1. Pb(111)/NaTaO₃(010): ML-r2SCAN+rVV10 (remark: this method failed a lab check) work of separation 0.37 J/m²
2. Ir(001)/LaGaO₃(120): ML-r2SCAN+rVV10 (remark: this method failed a lab check) work of separation 1.84 J/m²
3. Ag(001)/VSi₂(112̄1): ML-r2SCAN+rVV10 (remark: this method failed a lab check) work of separation 2.04 J/m²
4. Na(110)/TiSi(110): ML-r2SCAN+rVV10 (remark: this method failed a lab check) work of separation 1.07 J/m²
5. Rh(001)/polar orthorhombic hafnia-type ZrO₂(110): ML-r2SCAN+rVV10 (remark: this method failed a lab check) work of separation 1.96 J/m²
6. Al(001)/Ta₂C(011̄1): ML-r2SCAN+rVV10 (remark: this method failed a lab check) work of separation 3.07 J/m²
7. Ga(010)/MgCO₃(101̄4): ML-r2SCAN+rVV10 (remark: this method failed a lab check) work of separation 0.33 J/m²
8. La(001) on PbF2(111) (fluorite structure): ML-r2SCAN+rVV10 (remark: this method failed a lab check) work of separation 1.95 J/m²
9. Rh(111)/ReB₂(101̄0): ML-r2SCAN+rVV10 (remark: this method failed a lab check) work of separation 5.23 J/m²
10. Ir(111) on LiF(001) (rock salt structure): ML-r2SCAN+rVV10 (remark: this method failed a lab check) work of separation 0.42 J/m²
11. Nb(110) on RuO2(100) (rutile structure): ML-r2SCAN+rVV10 (remark: this method failed a lab check) work of separation 5.41 J/m²
12. Nb(110)/Pt₂Si(101): ML-r2SCAN+rVV10 (remark: this method failed a lab check) work of separation 3.88 J/m²
13. Sc(0001) on OsB2(110) (ruthenium diboride structure): ML-r2SCAN+rVV10 (remark: this method failed a lab check) work of separation 4.75 J/m²
14. TiN(001) on Cu2O(111) (cuprite structure): ML-r2SCAN+rVV10 (remark: this method failed a lab check) work of separation 1.83 J/m²
15. Na(110)/NbO(110): ML-r2SCAN+rVV10 (remark: this method failed a lab check) work of separation 1.33 J/m²
16. Fe(110)/SrHfO₃(001): ML-r2SCAN+rVV10 (remark: this method failed a lab check) work of separation 1.78 J/m²